## amorphous AlTaO4 on Ge7Sn
ML-r²SCAN with hybrid band edges results
remark: a learned potential made the glass; this method failed a lab check
CBM of AlTaO4 relative to Ge7Sn: 2.5 eV

## Sr2Zr2Si2Rh4Au3 (P4mm)
ML-r²SCAN results
G-modulus: 48 GPa

## Ge(100) covered by RhGa
ML-r²SCAN with HSE06 band edges results
remark: this method failed a lab check
Schottky barrier to the conduction band: 0.6 eV

## amorphous 85.9HfO2-13.1SiO2-1La2O3 (mol%)
ML-r²SCAN with HSE06's shift results
remark: a learned potential made the glass; this method failed a lab check
predicted optical band gap Eg from the Tauc plot: 5.6 eV

## TiW(110) (Fd-3m) [bcc (110)] deposited on LiF(100) (Fm-3m)
ML-r²SCAN+rVV10 with HSE06 band edges results
remark: this method failed a lab check
Schottky barrier to the conduction band: 4.9 eV

## Au(001) on WSi2(101) (molybdenum disilicide structure)
ML-r²SCAN+rVV10 results
remark: this method failed a lab check
ideal work of separation: 2.8 J/m²

## Y3Rh2Sb3 (R3m)
ML-r²SCAN results
predicted band gap Eg: 0.0 eV

## K2Tl5 (C2/c)
ML-r²SCAN results
predicted band gap Eg: 0.0 eV

## In2AsP(110) covered by Ti5Ge3
ML-r²SCAN results
specific interfacial energy: 0.3 J/m²

## RhPdIn2 (Fm-3m), (331) surface
ML-r²SCAN results
electron work function: 4.5 eV

## Hf9TaGaSnS20 (P4/nmm)
ML-r²SCAN+rVV10, from the Fermi surface results
direction-averaged plasma frequency: 1.8 eV

## AlN(0001) covered by MnB
ML-r²SCAN with HSE06 band edges results
remark: this method failed a lab check
Schottky barrier to the conduction band: 2.6 eV

## KSr7Sc4Nb4O24 (P-43m), neutral O vacancy defect (Vac_O), O-rich conditions
ML-r²SCAN results
defect formation energy: 0.2 eV

## Ca2LaAg3(100) slab (Cmmm)
ML-r²SCAN results
specific surface energy: 0.7 J/m²

## K4Sc2Mn6Te8Se3 (P-1)
ML-r²SCANh results
static dielectric constant: 11

## Ba3NF3 (Imm2), at a temperature of 300 K
ML-r²SCAN results
isotopically pure lattice thermal conductivity: 2.1 W m-1 K-1